Predictions of a model fitted to DFT for known or invented materials (not first-principles results)

Calculations on LaIn8 (I4/mmm, No. 139) with ML-r2SCAN meta-GGA yield a Debye temp. of 125 K.
With ML-r²SCAN+U, we obtain for Co2NiP2O7 (P2_1, No. 4) a CB1–CB2 separation within the CBM spin channel of 0.01 eV.
Calculations on Ca2Fe3Nb(PO4)6 (R3, No. 146) with ML-r²SCAN+U shifted to the HSE06 gap yield an optical absorption coefficient for vertical transitions at a wavelength of 589 nm of 0.0 per μm.
With ML-r²SCAN+U, we obtain for Li18Mn5In2Br6Cl24 (R3, No. 146) a highest zone-center longitudinal optical phonon frequency of 371 cm-1.
Calculations on trigonal zirconium disulfide (0001) on a monoclinic tantalum oxynitride (100) substrate with ML-r²SCAN+rVV10 yield a minimum interfacial distance of 2.78 angstrom.
Calculations on Cd(NH3)2I2 (C2/m) with ML-r²SCAN+rVV10 yield a DOS effective mass md* of the conduction band of 0.39 m_e.
With ML-r²SCAN+rVV10, we obtain for a SnLi2F12(001) slab (P-4m2, No. 115) a scalar surface stress ½ Tr f (positive if tensile) of -0.04 N/m.
Calculations on the magnesium(0001)/rock salt-type calcium oxide (001) interface with ML-r²SCAN+rVV10 (remark: this method failed a lab check) yield a W_adh (upper limit 2 × metal surface energy) of 0.55 J m-2.